Estimates from a network trained on simulations for real and hypothetical materials (not simulated directly).

[ML-r2SCAN with HSE06 band edges] tungsten diphosphide/O-terminated diamond(111) Schottky junction (remark: this method failed a lab check): electron Schottky barrier = 3.16 eV
[ML-r2SCAN with HSE06 band edges] chromium/aluminum nitride (000-1) Schottky junction (remark: this method failed a lab check): electron Schottky barrier = 2.23 eV
[ML-r2SCAN with HSE06 band edges] ZrB2 on c-BN(001) (remark: this method failed a lab check): electron Schottky barrier = 2.89 eV
[ML-r2SCAN with HSE06 band edges] Ti on c-BN(001) (remark: this method failed a lab check): electron Schottky barrier = 3.09 eV
[ML-r2SCAN with HSE06 band edges] platinum dialuminide/zinc oxide (10-10) Schottky junction (remark: this method failed a lab check): electron Schottky barrier = -0.25 eV
[ML-r2SCAN with HSE06 band edges] Sc3RuC4/In2AsP(110) Schottky junction (remark: this method failed a lab check): electron Schottky barrier = -0.24 eV
[ML-r2SCAN with HSE06 band edges] AuCu/aluminum phosphide (110) Schottky junction (remark: this method failed a lab check): electron Schottky barrier = 0.98 eV
[ML-r2SCAN with HSE06 band edges] Nb2AlC/β-Ga2O3(-201) Schottky junction (remark: this method failed a lab check): electron Schottky barrier = -0.24 eV
[ML-r2SCAN with HSE06 band edges] V3Pt/gallium arsenide (110) Schottky junction (remark: this method failed a lab check): electron Schottky barrier = 0.57 eV
[ML-r2SCAN with HSE06 band edges] VCoSi/3C-SiC(001) Schottky junction (remark: this method failed a lab check): electron Schottky barrier = 0.40 eV
[ML-r2SCAN with HSE06 band edges] ZrMo2/diamond(110) Schottky junction (remark: this method failed a lab check): electron Schottky barrier = 4.27 eV
[ML-r2SCAN with HSE06 band edges] Zr2Cu/cadmium sulfide (0001) Schottky junction (remark: this method failed a lab check): electron Schottky barrier = -0.25 eV
[ML-r2SCAN with HSE06 band edges] titanium carbide/boron phosphide (001) Schottky junction (remark: this method failed a lab check): electron Schottky barrier = 0.80 eV
[ML-r2SCAN with HSE06 band edges] ZrRu2/indium phosphide (001) Schottky junction (remark: this method failed a lab check): electron Schottky barrier = 0.28 eV
[ML-r2SCAN with HSE06 band edges] Cu2As/AlGaN2(10-10) Schottky junction (remark: this method failed a lab check): electron Schottky barrier = 2.00 eV
[ML-r2SCAN with HSE06 band edges] Pt2Te3/6H-SiC(0001) Schottky junction (remark: this method failed a lab check): electron Schottky barrier = 0.83 eV
[ML-r2SCAN with HSE06 band edges] BeCu/4H-SiC(000-1) Schottky junction (remark: this method failed a lab check): electron Schottky barrier = 2.00 eV
[ML-r2SCAN with HSE06 band edges] lanthanum monoselenide/AlGaAs2(001) Schottky junction (remark: this method failed a lab check): electron Schottky barrier = 1.08 eV
[ML-r2SCAN with HSE06 band edges] diplatinum silicide/c-BN(110) Schottky junction (remark: this method failed a lab check): electron Schottky barrier = 2.86 eV
[ML-r2SCAN with HSE06 band edges] Sc3Si5/germanium(111) Schottky junction (remark: this method failed a lab check): electron Schottky barrier = 0.27 eV
[ML-r2SCAN with HSE06 band edges] TiRh3/zinc selenide (110) Schottky junction (remark: this method failed a lab check): electron Schottky barrier = 0.83 eV
[ML-r2SCAN with HSE06 band edges] Ag3Sn/silicon(001) Schottky junction (remark: this method failed a lab check): electron Schottky barrier = 0.59 eV
[ML-r2SCAN with HSE06 band edges] Ca5Sb3/cadmium sulfide (0001) Schottky junction (remark: this method failed a lab check): electron Schottky barrier = -0.31 eV
[ML-r2SCAN with HSE06 band edges] vanadium tetraphosphide/zinc oxide (10-10) Schottky junction (remark: this method failed a lab check): electron Schottky barrier = -0.07 eV
[ML-r2SCAN with HSE06 band edges] VCoSi/cadmium sulfide (000-1) Schottky junction (remark: this method failed a lab check): electron Schottky barrier = 0.51 eV
[ML-r2SCAN with HSE06 band edges] Zr2Cu on ZnS(110) (remark: this method failed a lab check): electron Schottky barrier = 0.97 eV
[ML-r2SCAN with HSE06 band edges] TiIr3/N-terminated diamond(001) Schottky junction (remark: this method failed a lab check): electron Schottky barrier = 3.37 eV
[ML-r2SCAN with HSE06 band edges] PtSn2/SiGe(110) Schottky junction (remark: this method failed a lab check): electron Schottky barrier = 0.83 eV
[ML-r2SCAN with HSE06 band edges] Nb3Rh/zinc telluride (110) Schottky junction (remark: this method failed a lab check): electron Schottky barrier = 0.99 eV
[ML-r2SCAN with HSE06 band edges] ScPd2Ga/gallium nitride (10-10) Schottky junction (remark: this method failed a lab check): electron Schottky barrier = 0.78 eV
[ML-r2SCAN with HSE06 band edges] HfNi2Ga/diamond(110) Schottky junction (remark: this method failed a lab check): electron Schottky barrier = 4.32 eV
[ML-r2SCAN with HSE06 band edges] Zr2Rh/c-BN(001) Schottky junction (remark: this method failed a lab check): electron Schottky barrier = 3.52 eV